Output of a DFT surrogate for materials that may not exist:

According to ML-r2SCAN, C30H16CuN6O2 (P-1) has a high-frequency dielectric constant ε_∞ (r2SCAN) of 3.66.
At the ML-r2SCAN level, orthorhombic Sn₇Y₁₄Ba₇As₂Se₄₅ (Pnma) shows a high-frequency dielectric constant ε_∞ (r2SCAN) of 7.94.
According to ML-r²SCAN and r²SCAN+rVV10, monoclinic HfCs₂S₃ (C2/m) has a high-frequency dielectric constant of 4.42.
According to ML-r2SCAN, triclinic MoLa₃O₆ (P1̄) has a high-frequency dielectric constant ε_∞ (r2SCAN) of 4.83.
According to ML-r²SCAN+U and HSE06, ZnAlVH4 (Imma) has a high-frequency dielectric constant of 7.55.
According to ML-r2SCAN, cubic VTi₉Sb₁₃O₄₁ (I4̄3d) has a high-frequency dielectric constant of 5.44.
According to ML-r²SCAN and r²SCAN+rVV10, monoclinic Ag₅Co₅In₃Sb₂S₁₅ (P2₁/c) has a high-frequency dielectric constant of 10.5.
According to ML-HSE06, GeSb4Se7 (P-3m1) has a high-frequency dielectric constant of 23.4.
At the ML-r2SCAN level, ScTlPt2O7 (P3121) shows a high-frequency dielectric constant of 7.80.
According to ML-r²SCAN+U and HSE06, Fe3(VO4)2(OH)2 (P21/c) has a high-frequency dielectric constant of 4.42.
At the ML-r2SCAN level, orthorhombic TiSrSi₂O₇ (Cmcm) shows a high-frequency dielectric constant of 3.04.
At the ML-r²SCAN and r²SCAN+rVV10 level, rhombohedral InSc₃Se₆ (R3) shows a high-frequency dielectric constant of 9.2.
At the ML-r2SCAN level, monoclinic MgAg₂GeSeO₃ (Cm) shows a high-frequency dielectric constant ε_∞ (r2SCAN) of 5.05.
According to ML-HSE06, In4Ag4SnGe3Se16 (P4/mmm) has a high-frequency dielectric constant of 6.86.
At the ML-r²SCAN and r²SCAN+rVV10 level, monoclinic InUKS₄ (P2₁) shows a high-frequency dielectric constant of 5.87.
At the ML-HSE06 level, triclinic RhRuTa₂O₈ (P1̄) shows a high-frequency dielectric constant of 6.85.